# Neural-network predictions for possibly hypothetical materials (not calculations)

With ML-r2SCAN with HSE06 band edges, we obtain for Ni₄B₃ deposited on InAlAs₂(110) (remark: this method failed a lab check) a Φ_Bn of 0.43 eV.